ML-r2SCAN+rVV10 with HSE06 band edges predicts that an Au(100) contact on Te₃SeO₈(001) (remark: this method failed a lab check) has an electron barrier of 1.39 eV.

ML-r2SCAN+rVV10 with HSE06 band edges predicts that a ZrGe₂(010) contact on CdSiAs₂(110) (remark: this method failed a lab check) has an electron barrier of 0.76 eV.